Learned estimates of DFT results (not calculations):

I in Al at 550 K by ML-r²SCAN → ΔG$_{seg}$ (bulk → GB) -1.79 eV
a-In$_{84}$As$_{16}$ (at.%) by ML-r²SCAN+rVV10 (remark: a learned potential made the glass) → dens. 6.57 g/cc
Na$_2$AlIO$_6$ (P2/m) by ML-r²SCAN, quasi-harmonic to first order → r2SCAN-calculated average linear thermal expansivity at T = 300 K 13.7 ×10⁻⁶ K⁻¹
C (carbon) (P6$_3$/mmc), isolated Cr solute atom by ML-r²SCAN+rVV10 → dissolution energy from the elemental solute 5.00 eV
AlIn$_2$AsP$_2$S$_{12}$ (P2$_1$), S antisite on the P site by ML-r²SCAN+rVV10 with HSE06 band edges (remark: further charges may be stable) → (−1/0) defect level above the top of the valence band 1.45 eV
Ho$_5$Ge$_3$Cu (P6$_3$/mcm), (10$\bar{1}$0)-oriented surface by ML-r²SCAN → specific surface energy 1.26 J m-2
CuIn$_2$PS$_2$ (C2/m), pair of P_Cu and Cu_P antisite defects, charge: 0 by ML-r²SCAN → formation energy of a close antisite pair 2.35 eV
Tl$_2$In$_{12}$S$_{21}$ (Imma) by ML-r²SCAN+rVV10 → electron effective mass m* 0.156 m0
Fe/4H-SiC (0001) interface by ML-r²SCAN → specific interface energy γ$_i$ 4.31 J m-2
Rb$_3$La$_2$AuS$_4$ (P2$_1$/c), (010)-oriented surface, from the bulk band edges by ML-HSE06 → IP 3.16 eV
Sr2ZrHfO6 (Fm-3m), O migration by the vacancy mechanism, charge: -2, path: the easiest by ML-r²SCAN on a learned potential's paths → migration energy 0.63 eV
LaY$_3$Al$_4$ (P4/mmm), (103)-oriented surface by ML-RPBE → RPBE-calculated sulfur adsorption energy ΔE_S* -2.92 eV
amorphous La53Hf39Te5Pb3 oxide by ML-r²SCAN (remark: a learned potential made the glass) → zero-frequency dielectric constant 22.6
Lu$_8$Zn$_4$SiIr$_3$O$_{24}$ (Cm) by ML-PBEsol+U → high-frequency dielectric constant 6.14
CsKPtO$_2$ (Imm2) by ML-r²SCAN+rVV10 → estimated E$_g$ 1.87 eV
melt-quenched amorphous As$_{29}$Te$_{55}$Se$_{16}$ (at.%) by ML-r²SCAN+D3 (remark: a learned potential made the glass) → estimated band gap excluding tail states 1.06 eV
YNbO4 (P2/c), (11-1) surface by ML-RPBE → RPBE-calculated oxygen adsorption energy ΔE_O* 2.78 eV
BaSrPd$_2$In$_4$ (Amm2), (001)-oriented surface by ML-r²SCAN → WF 2.92 eV
Zn$_2$GaPN$_4$ (I$\bar{4}$), S-for-N substitution by ML-HSE06 (remark: further charges may be stable) → (0/+1) defect level above the top of the valence band 3.78 eV
2L-ThTeS by ML-r²SCAN+rVV10 (remark: this method failed a lab check) → separation work 0.308 J m-2
Ti(Tc) alloy at 600 K by ML-r²SCAN → ΔG$_{seg}$ (bulk → GB) -0.44 eV
I41/amd TaBO4(100) on P63/mmc MoSe2(0001) by ML-r²SCAN+rVV10 with HSE06 band edges → E$_v$(TaBO$_4$) - E$_v$(MoSe$_2$) -3.69 eV
PdSi/β-Ga$_2$O$_3$ (100) interface by ML-r²SCAN with HSE06 band edges (remark: this method failed a lab check) → barrier height Φ$_{Bn}$ 0.39 eV
HfRhPtGa (I$\bar{4}$m2), (116)-oriented surface by ML-r²SCAN → WF 4.29 eV
AlPb in contact with a-HfSiO$_4$ by ML-r²SCAN (remark: a learned potential made the glass; this method failed a lab check) → effective metal work function 4.09 eV
Ca0.5Pb0.5HfO3/Ba0.5Pb0.5SnO3 on BaSnO3(001) by an ML model of a dielectric-dependent hybrid+SOC (remark: this method failed a lab check) → E$_v$(Ca$_{0.5}$Pb$_{0.5}$HfO$_3$) - E$_v$(Ba$_{0.5}$Pb$_{0.5}$SnO$_3$) 0.99 eV
Cu3Au-type HfIr$_3$ by ML-r²SCAN (remark: without LO-TO splitting) → maximum zone-center phonon frequency (no LO-TO splitting) 183 cm-1
Li3La3As4 (I-43d), Ge on As's site, in the growth that favours it most by ML-r²SCAN with HSE06 band edges (remark: further charges may be stable) → defect formation energy with E$_F$ halfway between the VBM and CBM 0.55 eV
InP/In$_{0.375}$Al$_{0.1875}$Ga$_{0.4375}$As interface on a (001) GaAs substrate by ML-HSE06+SOC (remark: this method failed a lab check) → E$_v$(InP) - E$_v$(In$_{0.375}$Al$_{0.1875}$Ga$_{0.4375}$As) -0.34 eV
Ca$_3$MgIBr$_3$F$_4$ (Pc) by ML-r²SCAN+rVV10 → valence-band hole effective mass 2.13 m0
amorphous Fe31Si40Te29 by ML-r²SCAN+rVV10 (remark: a learned potential made the glass) → formation energy per atom 0.06 eV per atom
ThAu$_2$P$_2$ (P$\bar{3}$m1) by ML-r²SCAN → formation energy per atom -0.76 eV per atom